Machine-learning estimates for real and hypothetical materials (not simulated directly).

[ML-r²SCAN] BaP3NO11 (P21/c): hole mass = 19.0 m_e
[ML-HSE06] BaSnS10 (P2221): estimated band gap = 2.37 eV
[ML-r²SCAN+rVV10] La3InSn10Se7S15 (P-1) (remark: without LO-TO splitting): highest zone-center phonon = 324 cm⁻¹
[ML-r²SCAN+U] MnZrO3 (Ibca): estimated band gap = 2.99 eV
[ML-HSE06 + spin-orbit coupling] Al0.6875Ga0.3125P0.25Sb0.75/zinc telluride interface, pseudomorphic on GaSb(001) (remark: this method failed a lab check): electron barrier from the first layer into the second = 0.37 eV
[ML-r²SCAN+rVV10] tin monoxide (001) (P4/nmm) with an Y4C5(110) (Pbam) overlayer (remark: this method failed a lab check): work of separation = 0.67 J/m²
[ML-r²SCAN+rVV10] Te-Si-Sb glass (26 at.% Si and 5 at.% Sb, balance Te) (remark: a learned potential made the glass): formation energy = 0.03 eV/atom
[ML-r²SCAN+rVV10] α-lanthanum sesquisulfide: mean lattice thermal conductivity with one isotope of each element at 300 K by the Boltzmann equation in r2SCAN = 2.82 W/(m K)